Rough figures, taken from calculations and perturbed at random

approximate HSE06 gives the V_O defect with a single Zr atom replacing Hf as its nearest neighbour in monoclinic HfO2 (P21/c) a complex binding energy with E_F at the conduction band's bottom of 0.15 eV.

approximate HSE06 predicts that the Si_C-H_i complex in 4H-SiC has a fixed-charge binding energy for Si_C(0) + H_i(-1) → Si_C–H_i(-1) of 0.73 eV.

approximate HSE06 predicts that the first-neighbour pair formed by one Si atom in place of a host Zr atom and substitutional Hf on the Zr site in monoclinic ZrO2 (P21/c) has a pair binding energy (Hf_Zr(0) + Si_Zr(+1) → Hf_Zr–Si_Zr(+1)) of 0.09 eV.